Surrogate-model predictions

| Compound | Space group | Case | Theory | Remark | Result |
|---|---|---|---|---|---|
| 4H-SiC | P63mc | Ga on C's site next to Mg on Si's site | ML-hybrid DFT (HSE06) | - | pairing energy ((Ga_C–Mg_Si)⁻² from Ga_C⁻¹ + Mg_Si⁻¹, > 0 is attractive) 0.44 eV |
| wurtzite gallium mononitride | P6₃mc | Mn in an interstitial position complexed with Mn substituting for Ga | ML-predicted hybrid DFT (HSE06) | - | pairing energy ((Mn_Ga–Mnᵢ)⁺² from Mn_Ga⁰ + Mnᵢ⁺², > 0 is attractive) 1.51 eV |
| bulk 2H-moly disulfide | - | P interstitial migration, triply positive | ML-predicted DFT (r2SCAN) | - | migration barrier 1.41 eV |
| 2H-tungsten(IV) selenide | - | O substituting for Se complexed with Hf substituting for W | ML-hybrid DFT (HSE06) | - | pairing energy (EF = Ev + Eg/2, > 0 is attractive) 0.49 eV |
| B3 aluminium arsenide | - | H in an interstitial position complexed with Cu in an interstitial position | ML-estimated hybrid DFT (HSE06) | shallow levels aren't counted | (+2/0) defect level above the top of the valence band 0.5 eV |
| HfSiO4 | I41/amd | Si on Hf's site next to Sr on Hf's site | estimated hybrid DFT (HSE06) | - | pairing energy (p-type limit, EF = Ev, > 0 is attractive) 0.38 eV |
| periclase (magnesium monoxide) | - | Be in an interstitial position complexed with Ni substituting for Mg | surrogate hybrid DFT (HSE06) | - | pairing energy ((Ni_Mg–Beᵢ)⁺¹ from Ni_Mg⁻¹ + Beᵢ⁺², > 0 is attractive) 1.75 eV |
| zinc-blende ZnS | - | F substituting for S complexed with Cl substituting for S | surrogate hybrid DFT (HSE06) | - | pairing energy (p-type limit, EF = Ev, > 0 is attractive) -0.2 eV |